ML-r2SCAN+rVV10 predicts that BaSr3Te4 (space group P-42_1c, No. 114) (for T = 300 K) has a lattice thermal conductivity without isotope scattering of 3.7 W m⁻¹ K⁻¹.

ML-DD-RSH-CAM predicts that a substitutional iron impurity at the oxygen site (Fe_O) in V2OF8 (space group P-6m2, No. 187) (remark: further charges may be stable) has a (0/+1) thermodynamic transition level above the valence band edge of 4.70 eV.

ML-DFT (r2SCAN) gives the crystalline VWC2/ZrO2 interface (remark: a learned potential made the glass) a work of separation with slabs frozen at the interface geometry of 1.43 J m⁻².

ML-DFT (r2SCAN) predicts that barium hexafluoroiridate(IV) (space group R-3, No. 148) has a conduction-band effective mass of 22.5 mₑ.

ML-DFT (r2SCAN) predicts that Ag11Sb (space group C2/m) has a shear modulus μ of 24.6 GPa.

ML-r2SCAN+rVV10 with HSE06 band edges gives a vacant sulfur site (Va_S) in RbAuS (space group Cmcm, No. 63) (Δμ at the growth limit of lowest defect ΔH_f) (remark: further charges may be stable) a ΔH_f (E_F = E_VBM + E_g/2) of 1.59 eV.

ML-DFT (r2SCAN) predicts that Y14Sb3C13Se2 (space group P3m1, No. 156) has a mean linear CTE at 300 K of 8.0 ppm/°C.

ML-HSE06 + SOC gives a CdSSe (56.25% Se)/InAs heterostructure, strained to InP (001) (remark: this method failed a lab check) a valence-band offset (CdS0.4375Se0.5625 minus InAs) of -1.08 eV.

ML-r2SCAN+rVV10 predicts that the Hg–Mg antisite pair in MgHg2CdSe4 (space group I-42m, No. 121) (charge: 0) has an energy required to interchange two atoms on nearby lattice sites of 0.01 eV.

ML-DFT (PBEsol) gives CrNi6Ag (space group P4mm, No. 99) a room-temperature resistivity of 17.5 μΩ·cm.

ML-r2SCAN+rVV10 gives the orthorhombic SrBi2Ta2O9(110)/hexagonal MoSe2(0001) interface (remark: this method failed a lab check) an interfacial work of separation of 0.32 J m⁻².

ML-DFT (r2SCAN) gives PdAgSe4 (space group P2_1/m, No. 11) an incompressibility of 44.0 GPa.